Machine-learning estimates, not calculations

* 4H-SiC, B on the C sublattice paired with O at a site normally held by Si at nearest-neighbour distance: ML-estimated HSE06 binding energy (positive if they attract) (Fermi level at the conduction band's bottom) 1.21 eV